Estimates from a network trained on simulations (not first-principles results):

Hf2Cr3Bi2S8 in R-3m by ML-r2SCAN => room-temperature resistivity 102 micro-ohm cm
V2 Zr3 in P4/ncc, #130 by ML-r2SCAN => room-temperature resistivity 187 micro-ohm cm